Machine-learning estimates, not calculations

Rh (110) [Fm-3m]/Ti2O3 (01-12) [R-3c] by estimated r2SCAN+rVV10 → work per unit area to separate the interface into two free surfaces 3.16 J m⁻²